# Learned estimates of DFT results for materials that may not exist

When a selenium vacancy defect in AgP₃Se₆ (P-1, no. 2) is calculated with ML-DFT-HSE06 (remark: further charges may be stable), the charge-state transition level (0/−) referenced to the VBM is 1.48 eV. We ran ML-DFT-r2SCAN on Rb₃Zn₂PaO₆ (Pmmn, no. 59) and found that its effective mass of electrons is 0.82 m_e. When Cd(0001) on YF3(001) (β-YF3 structure) is calculated with ML-r²SCAN+rVV10 with HSE06 band edges, the Schottky barrier to the conduction band is 4.01 eV. We ran ML-DFT-r2SCAN on Pd₆CuZn₂ (Fmmm, no. 69) and found that its ΔHf is -0.33 eV per atom.